Estimates, from a fitted model

# ML-estimated lattice constant a [Angstrom]; ML-estimated enthalpy of formation [eV/atom]
Ce2Pd2.01Mg0.99 [P4/mbm]: 8.0 -0.69
gamma-ErH3: 6.11 -0.62
La11Cu3Sn18 [R-3]: 9.0 -0.75
Au30Ba8Ga16 [Pm-3n]: 7.5 -0.48
PrCoSb [F-43m]: 5.66 -0.76
KRbO [I4/mmm]: 4.80 -1.2
As2WO7 [Pa-3]: 8.1 -1.7
Ce4PrB [F-43m]: 9.0 -0.18